Task: estimate the ML-r2SCAN+U and HSE06 result for TbCuO4 (I4122).
Answer: maximum e31,f 0.080 C m⁻²

Task: estimate the ML-r²SCAN result for Rb2HgSnSe4 (I-42m).
Answer: maximum e31,f 0.163 C m⁻²

Q: What does ML-r²SCAN give for Sr3Al2SiO8 (C222_1)?
A: The maximum e31,f is 0.40 C m⁻².

Task: estimate the ML-r2SCAN+rVV10 and r2SCAN result for titanyl nitrate (TiO(NO3)2) (Cmc2_1).
Answer: maximum e31,f 0.280 C m⁻²

Task: estimate the ML-r²SCAN result for Al2CdGeAs2S2 (C2).
Answer: maximum e31,f 0.212 C m⁻²

Q: What does ML-r²SCAN give for Pb2TiO(SeO3)2BrF (P1)?
A: The maximum e31,f is 0.85 C m⁻².

Task: estimate the ML-r2SCAN+rVV10 and r2SCAN result for Ca2ScAlS5 (Cmc2_1).
Answer: maximum e31,f 0.350 C m⁻²

Q: What does ML-r2SCAN+rVV10 and r2SCAN give for Hg12Se7SCl8 (P1)?
A: The maximum e31,f is 0.317 C m⁻².

Q: What does ML-r2SCAN+rVV10 and r2SCAN give for lithium thiogallate (LiGaS2) (I-42d)?
A: The maximum e31,f is 0.211 C m⁻².

Q: What does ML-r²SCAN give for SrAgTlF6 (P4_2nm)?
A: The maximum e31,f is 0.080 C m⁻².

Q: What does ML-r2SCAN+U and HSE06 give for ScAl2Si2PW2O14 (P1)?
A: The maximum e31,f is 0.60 C m⁻².

Task: estimate the ML-r2SCAN+rVV10 and r2SCAN result for Cd7Hg3Se9S (Fmm2).
Answer: maximum e31,f 0.353 C m⁻²